Machine-learning estimates, not calculations

NaBiO₃(0001) on SrMg₂Sb₂(0001) was studied in surrogate r2SCAN+rVV10, where its work of separation equals 1.39 J/m².
Within surrogate r2SCAN+rVV10, PtAs₂(110) on InGaAs₂(100) [zincblende (110)] is found to have a work of separation of 1.5 J/m².
Within surrogate r2SCAN+rVV10, Ni₃Se₂(101̄1) on TaTe₄(100) is found to have a work of separation of 0.51 J/m².
Within surrogate r2SCAN+rVV10, P-3m1 Co2AlSi2(0001) on P63/mmc AuSn(10-10) is found to have a work of separation of 1.81 J/m².
I4/mmm Sr2ZnN2(110) on Pmc21 AlInN2(110) [wurtzite (10-10)] was studied in surrogate r2SCAN+rVV10, where its work of separation equals 1.35 J/m².
P4mm BaTiO3(110) on Fm-3m Rb2PtCl6(110) was studied in surrogate r2SCAN+rVV10, where its work of separation equals 0.32 J/m².
Within surrogate r2SCAN+rVV10, Ir₃Ge₇(100) on HoTe(100) is found to have a work of separation of 1.63 J/m².
Pd₃S(001) on Ti₃AlC₂(0001) was studied in surrogate r2SCAN+rVV10, where its work of separation equals 4.45 J/m².
Co₂MnSn(111) on TaTe₂(201̄) was studied in surrogate r2SCAN+rVV10, where its work of separation equals 1.8 J/m².
Within surrogate r2SCAN+rVV10, Ti₃SiC₂(0001) on cubic CdS(111)A (remark: this method failed a lab check: work of separation) is found to have a work of separation of 3.55 J/m².
Within surrogate r2SCAN+rVV10, Fm-3m ScAs(100) on Pna21 MgGeN2(100) (remark: this method failed a lab check: work of separation) is found to have a work of separation of 1.38 J/m².
Within surrogate r2SCAN+rVV10, CaF₂(111) on CaO₂(001) is found to have a work of separation of 0.53 J/m².